Estimates for ideal, clean interfaces

Crystal	Theory	Remark	Work of separation [J/m²]
F-43m ZnTe(110) on P63/mmc LaSeF(10-10)	surrogate r²SCAN+rVV10	-	0.3
CsCl-type PrHg(111) covered by orthorhombic ScGe$_2$(010)	surrogate r²SCAN+rVV10	-	2.34
cubic ScPt(110) covered by tetragonal W$_5$Si$_3$(110)	surrogate r²SCAN+rVV10	-	3.36
tetragonal Nd$_2$O$_2$Te(103) covered by hexagonal Zr$_5$Al$_3$C(10$\bar{1}$1)	surrogate r²SCAN+rVV10	this method failed a lab check: work of separation	1.71
orthorhombic PtGe(001) covered by fcc Au(111)	surrogate r²SCAN+rVV10	-	1.97
tetragonal HfH$_2$(101) covered by tetragonal TiAlN$_2$(001) [rock salt (100)]	surrogate r²SCAN+rVV10	-	2.36
Cr(110) on CaTiO3(001) (orthorhombic perovskite structure)	surrogate r²SCAN+rVV10	this method failed a lab check: a work of adhesion's change between two substrates	1.96
tetragonal TiAl$_3$(101) covered by trigonal Ti$_6$O(10$\bar{1}$0)	surrogate r²SCAN+rVV10	-	3.61
R-3m Sr3V2O8(0001) on R-3c AlF3(0001)	surrogate r²SCAN+rVV10	-	0.53
hexagonal Na$_3$Sb(0001) covered by trigonal BeF$_2$(10$\bar{1}$1)	surrogate r²SCAN+rVV10	-	0.68
hexagonal Be(0001) covered by hexagonal TaB$_2$(0001)	surrogate r²SCAN+rVV10	-	4.54
B2 TiRe(100) covered by tetragonal CoGa$_3$(100)	surrogate r²SCAN+rVV10	-	4.28
cubic V$_3$Sn(100) covered by rock-salt TbTe(100)	surrogate r²SCAN+rVV10	-	1.64
tetragonal PaAs$_2$(001) covered by tetragonal Zr$_2$Si(001)	surrogate r²SCAN+rVV10	-	3.07
Td-TaIrTe$_4$(001) covered by orthorhombic Pt$_3$Ge$_2$(001)	surrogate r²SCAN+rVV10	-	0.55
cubic ZrRh$_3$(100) covered by hexagonal VP(10$\bar{1}$0)	surrogate r²SCAN+rVV10	-	4.3